Machine-learning estimates, not calculations

monoclinic GaTe(20-1) with a monoclinic Y<sub>2</sub>SiO<sub>5</sub>(11-1) overlayer was studied in ML-estimated r2SCAN+rVV10, where its work of separation equals 0.38 J/m².